| Formula | Symmetry | System | Theory | Remark | Result |
|---|---|---|---|---|---|
| GaHf3N2 | No. 194 | (0001) surface plane | ML-RPBE | - | RPBE ΔE_ads(*Cl) -2.65 eV |
| Cs3CeNp3S8 | No. 55 | - | ML-r2SCAN+rVV10 | - | plasma frequency 0.51 eV |
| 6H SiC(0001)B covered by LuIr2(111) | - | - | ML-r2SCAN+rVV10 with HSE06 band edges | this method failed a lab check | n-type SBH 1.01 eV |
| YCdScTe4 | Imma | - | ML-HSE06 | - | optical permittivity ε_opt 8.0 |
| Sr2BrCl3 | R-3m | Nd on Sr's site | ML-r2SCAN+rVV10 with HSE06 band edges | further charges may be stable; 4f levels left out | transition level ε(0/1+) measured from the VBM 4.94 eV |
| TiFe2 | P63/mmc | (0001) surface | ML-r2SCAN | - | E_vac − EF 3.55 eV |
| Rb2Al2P2O | No. 12 | - | ML-r2SCAN | - | average electron effective mass 0.42 m_0 |
| CdMg3As4O14 | No. 4 | neutral point defect V(O), at the O-rich extreme | ML-r2SCAN | - | formation energy 2.07 eV |